compound	symmetry	functional	remark	result
film of Fm-3m LiF(100) on Pm-3m RuAl(110)	-	ML-r2SCAN+rVV10	this method failed a lab check	work of separation 0.54 J/m²
LiLaZn6Ir2	C2/c, #15	ML-r²SCAN	-	formation energy -0.37 eV per atom
film of Sr(111) on ilmenite-structured MgTiO3(10−14)	-	ML-r2SCAN+rVV10	this method failed a lab check	work of separation 1.20 J/m²
a-Zr19.9Ta5Si4.6La3.6O66.9	-	ML-r2SCAN+rVV10	a learned potential made the glass	density 5.63 g/cm³
(10-14)-oriented AuAlSeS surface	R3m, #160	ML-r2SCAN+D4	-	ionization energy 5.92 eV
amorphous germanium-antimony-tellurium (15 at.% Ge, 62 at.% Sb and 23 at.% Te)	-	ML-r2SCAN+rVV10	a learned potential made the glass	density 6.00 g/cm³
Ba2AgGa7	P-4m2, #115	ML-r²SCAN	-	plasma frequency 4.11 eV
β-Ga2O3(-201)–ZrB12 interface	-	ML-r2SCAN with HSE06 band edges	this method failed a lab check	electron barrier -0.21 eV
InAs0.1875P0.8125/In0.5Al0.5As interface, pseudomorphic on GaAs0.0625Sb0.9375(001)	-	ML-HSE06 + SOC	this method failed a lab check	hole barrier from the first layer into the second -0.08 eV
(110)-oriented TiAl surface	P4/mmm, #123	ML-RPBE	-	adsorption energy of O by RPBE -1.62 eV
double-layer BiCo2Te2	-	ML-r2SCAN+rVV10	this method failed a lab check	work of separation 0.444 J/m²
a-Al24La8.5Si6.2O61.2	-	ML-r²SCAN	a learned potential made the glass	estimated gap with tail states 4.25 eV